| compound | symmetry | case | method | remark | result |
|---|---|---|---|---|---|
| nickel monoaluminide (110) in contact with zinc aluminate (001) | - | - | ML-r2SCAN+rVV10 with HSE06 band edges | - | Schottky barrier Φ_n 2.34 eV |
| Ni3PdAg4 | I4/mmm | - | ML-r2SCAN meta-GGA | - | ρ(300 K) 5.7 μΩ·cm |
| BaMoO4 | I4_1/a, no. 88 | Cl substituting for O, at the chemical potential limit most favorable to the defect | ML-r2SCAN with HSE06 band edges | further charges may be stable | formation energy (E_F = E_g/2) 1.11 eV |
| tungsten(110) in contact with zinc oxide (10−10) | - | - | ML-r2SCAN+rVV10 | this method failed a lab check | interfacial work of separation 2.40 J/m² |
| O4SrTl2 | Pbcn, no. 60 | (001) surface plane | ML-r2SCAN meta-GGA | - | IP 5.82 eV |
| Y2CuAu4Al3 | P-4m2 | - | ML-r2SCAN meta-GGA | - | Drude plasma frequency 5.10 eV |
| RbLiTiO3 | C2/c | - | ML-HSE06 hybrid DFT | - | static dielectric constant κ 11.7 |
| silver sulfate (001)/Ba2NF(10-14) stack | - | - | ML-r2SCAN+rVV10 with HSE06 band edges | - | valence-band offset (film minus the substrate) -1.95 eV |
| CaMg4O8Sr3 | Cmc2_1, no. 36 | - | ML-r2SCAN meta-GGA | - | formation energy -2.91 eV atom⁻¹ |
| C4H6FO6Tb | C2/m | - | ML-HSE06 hybrid DFT | 4f levels left out | predicted band gap E_g 6.55 eV |
| AuCaF6 | P-1, no. 2 | - | ML-r2SCAN meta-GGA | - | electron effective mass m* 12.6 m_0 |
| C3NV12 | P312, no. 149 | - | ML-r2SCAN meta-GGA | - | predicted band gap E_g 0.00 eV |
| S3Sc | P2_1/m, no. 11 | temperature: 300 | ML-r2SCAN+rVV10 | - | isotope-pure κ_ph at room temperature, averaged over directions (BTE, r2SCAN) 7.2 W/m·K |
| Cl3CsMg | Pm-3m, no. 221 | (111) surface plane, from the bulk band edges | ML-HSE06 hybrid DFT | - | IP 7.86 eV |
| Co3Ga7 | Im-3m | Ga and Co on each other's sites, charge: 0 | ML-r2SCAN meta-GGA | - | energy required to interchange two atoms on nearby lattice sites 1.83 eV |
| a-B0.7Si0.19Al0.11O1.595 | - | - | ML-r2SCAN+rVV10 | a learned potential made the glass | dens. 2.05 g/cm³ |